# Machine-learning estimates for materials that may not exist

Calculations on BaLu2N4O8 (Pnma) with ML-r²SCAN yield a high-frequency dielectric constant ε∞ (r2SCAN) of 3.2.
Calculations on Cr3F29Fe2Mg5 (C2) with ML-HSE06 yield a high-frequency dielectric constant of 2.5.
With ML-HSE06, we obtain for BiCrSb14Te24 (Cm) a high-frequency dielectric constant of 24.
Calculations on O15Sr5Ta4 (P-3c1) with ML-HSE06 yield a high-frequency dielectric constant of 4.0.
Calculations on FeMg6NiO8 (Pmmm) with ML-HSE06 yield a high-frequency dielectric constant of 3.5.
With ML-r²SCAN, we obtain for CsPS6Ta (P2_1/c) a high-frequency dielectric constant ε∞ (r2SCAN) of 4.6.
Calculations on Ca4GeN4 (I-4) with ML-HSE06 yield a high-frequency dielectric constant of 5.1.
Calculations on ordered MgSnSb0.5P1.5 (C2) with ML-HSE06 yield a high-frequency dielectric constant of 9.
With ML-r²SCAN+U and HSE06, we obtain for Bi2CoMnO6 (C2/c) a high-frequency dielectric constant of 6.9.
With ML-r²SCAN and r²SCAN+rVV10, we obtain for Ca2SnON2 (P-3m1) a high-frequency dielectric constant of 5.4.
With ML-r²SCAN, we obtain for Ag8F6Se (R-3) a high-frequency dielectric constant of 6.3.
Calculations on La2O4Si (R-3m) with ML-HSE06 yield a high-frequency dielectric constant of 5.1.
Calculations on strontium sulfate (Cmcm) with ML-HSE06 yield a high-frequency dielectric constant of 2.4.
With ML-r²SCANh, we obtain for HgK2S2SeSnTe (Cm) a high-frequency dielectric constant of 5.2.
With ML-r²SCAN+U and HSE06, we obtain for MnO6SbSr2 (I4/m) a high-frequency dielectric constant of 4.3.
With ML-r²SCAN, we obtain for CuHgGe3P5 (C2) a high-frequency dielectric constant ε∞ (r2SCAN) of 16.
Calculations on Sr2CoWO6 (I4/m) with ML-HSE06 yield a high-frequency dielectric constant of 4.4.
Calculations on strontium metaborate (Pbcn) with ML-HSE06, on the structure from r²SCAN yield an optical dielectric constant ε∞ calculated with HSE06 of 2.6.
Calculations on potassium oxide (R-3m) with ML-r²SCAN yield a high-frequency dielectric constant ε∞ (r2SCAN) of 2.9.
Calculations on F4KMgTl (I4mm) with ML-HSE06 yield a high-frequency dielectric constant of 2.6.
Calculations on InSe2Te3Tl (P1) with ML-HSE06 yield a high-frequency dielectric constant of 12.
Calculations on Ca2MnO5Ti (Ima2) with ML-HSE06 yield a high-frequency dielectric constant of 4.2.
Calculations on BCsO3Sn (P2_13) with ML-HSE06 yield a high-frequency dielectric constant of 3.1.
Calculations on LiTlO2 (R-3m) with ML-HSE06 yield a high-frequency dielectric constant of 4.9.
Calculations on As2Cs2Mn2O9Ti (P2_1) with ML-r²SCAN+U and HSE06 yield a high-frequency dielectric constant of 2.8.
With ML-r²SCAN, we obtain for strontium metaniobate (P4_322) a high-frequency dielectric constant of 5.0.
With ML-HSE06, on the structure from r²SCAN+U, we obtain for CaMnO2 (P2/m) a high-frequency dielectric constant of 3.8.
Calculations on Mo2O8SmTl (P4/nnc) with ML-r²SCAN yield a high-frequency dielectric constant of 4.0.
With ML-HSE06, we obtain for RbSeO(PO4)Cl (P4/nmm) a high-frequency dielectric constant of 2.8.
Calculations on B3Cu4In3Te12Zn2 (Pmc2_1) with ML-r²SCAN yield a high-frequency dielectric constant of 11.
Calculations on O8Sr6V (I4/mmm) with ML-HSE06 yield a high-frequency dielectric constant of 3.5.
With ML-r²SCAN, we obtain for O7Ta2W (Pc) a high-frequency dielectric constant ε∞ (r2SCAN) of 7.4.